Estimates for ideal, clean interfaces

At the ML-estimated r²SCAN+rVV10 level, the Nb₃Sn(111)/HoMg(100) interface shows a W_sep of 2.91 J m-2.
At the ML-estimated r²SCAN+rVV10 level, Pnma TiB(001) on I4/mmm MoSi2(001) shows a W_sep of 4.26 J m-2.
At the ML-estimated r²SCAN+rVV10 level, the Ta₂AlC(0001)/Ti₅Se₄(100) interface shows a W_sep of 2.18 J m-2.
At the ML-estimated r²SCAN+rVV10 level, the Ge₂ON₂(110)/Bi₂O₂Se(112) interface shows a W_sep of 1.1 J m-2.
At the ML-estimated r²SCAN+rVV10 level, the Co₂Si(001)/PdCoO₂(0001) interface shows a W_sep of 4.9 J m-2.
At the ML-estimated r²SCAN+rVV10 level, the Mo₃B₂(110)/Nb₃B₂(110) interface shows a W_sep of 7.46 J m-2.
At the ML-estimated r²SCAN+rVV10 level, the Be(0001)/Pd₂Si(101̄1) (Fe2P structure) interface (remark: this method has passed no lab check, and failed one on pairs that react) shows a W_sep of 2.56 J m-2.
At the ML-estimated r²SCAN+rVV10 level, the LaMg(110)/trigonal Si₃N₄(101̄0) interface (remark: this method failed a lab check: work of separation) shows a W_sep of 2.97 J m-2.
According to ML-estimated r²SCAN+rVV10, Cmcm CaAg(010) on P21 HfZrO4(10-2) [ferroelectric hafnia (210)] (remark: this method failed a lab check: work of separation) has a W_sep of 1.9 J m-2.
According to ML-estimated r²SCAN+rVV10, the NbRh₃(110)/ZnSe(110) interface (remark: this method failed a lab check: work of separation) has a W_sep of 2.67 J m-2.
At the ML-estimated r²SCAN+rVV10 level, the YNi₂(100)/LiTl(100) interface shows a W_sep of 2.13 J m-2.
At the ML-estimated r²SCAN+rVV10 level, the Sc₃InN(100)/TaN(101̄0) (P6̄m2) interface shows a W_sep of 2.93 J m-2.
According to ML-estimated r²SCAN+rVV10, the Bi₂Ru₂O₇(100)/Lu₂Ti₂O₇(100) interface (remark: this method failed a lab check: work of separation) has a W_sep of 1.64 J m-2.
At the ML-estimated r²SCAN+rVV10 level, the Tm(0001)/SrMg(100) interface shows a W_sep of 1.79 J m-2.
According to ML-estimated r²SCAN+rVV10, the AgAlTe₂(110)/KPrO₂(101̄4) interface has a W_sep of 0.56 J m-2.
At the ML-estimated r²SCAN+rVV10 level, the Ir(110)/Sr₃As₄(010) interface (remark: this method failed a lab check: work of separation) shows a W_sep of 2.69 J m-2.
At the ML-estimated r²SCAN+rVV10 level, the PtSi(101)/LaVO₄(010) interface (remark: this method failed a lab check: work of separation) shows a W_sep of 0.72 J m-2.
At the ML-estimated r²SCAN+rVV10 level, the WC(101̄1)/TiAlN₂(110) [rock salt (100)] interface shows a W_sep of 2.55 J m-2.
At the ML-estimated r²SCAN+rVV10 level, the ZrS₂(0001)/PtO₂(010) interface shows a W_sep of 0.31 J m-2.
According to ML-estimated r²SCAN+rVV10, the PtAl(110)/TlErS₂(0001) interface (remark: this method failed a lab check: work of separation) has a W_sep of 0.8 J m-2.
At the ML-estimated r²SCAN+rVV10 level, P-6m2 NbN(10-10) on Pnma LaYO3(100) (remark: this method failed a lab check: work of separation) shows a W_sep of 1.39 J m-2.
According to ML-estimated r²SCAN+rVV10, the Ti₃Al(0001)/Sn(101) interface has a W_sep of 2.76 J m-2.
At the ML-estimated r²SCAN+rVV10 level, the Ca₂Si(001)/SrWO₄(112) interface shows a W_sep of 1.17 J m-2.
According to ML-estimated r²SCAN+rVV10, the Cr(110)/CuGaSe₂(101) interface (remark: this method failed a lab check: work of separation) has a W_sep of 2.05 J m-2.